Calculated results with some random noise added

We ran approximate HSE06 on a Mg–Sc defect pair (Mg_Hf–Sc_Hf) in monoclinic hafnium(IV) oxide (remark: the host may rearrange around Mg_Hf–Sc_Hf(+2); the host may rearrange around Mg_Hf–Sc_Hf(+1)) and found that its (+2/+1) CTL above the VBM is 0.3 eV.
We ran approximate HSE06 on Be on Si's site next to P on Si's site in 4H-SiC [P63mc] and found that its acceptor ionization energy (0/-1) is 0.35 eV.